{"compound": "ZnCo2O4 (zinc cobaltite)", "space_group": "P63, no. 173", "method": "ML-DFT-r2SCAN", "low-frequency dielectric constant": 10.5}
{"compound": "BaMgCu", "space_group": "Cmcm, no. 63", "method": "ML-r²SCAN+rVV10", "B0 [GPa]": 20.6}
{"compound": "ZrZn2Ge2", "space_group": "Cmcm, no. 63", "method": "ML-DFT-PBEsol", "electrical resistivity at 300 K [μΩ-cm]": 22.0}
{"compound": "PbTiO3/AgTaxNb1−xO3 (x = 0.5) heterostructure on a (001) NaSbO3 substrate", "method": "an ML model of a dielectric-dependent hybrid+SOC", "remark": "this method failed a lab check", "ΔEc (second layer relative to the first layer) [eV]": -0.17}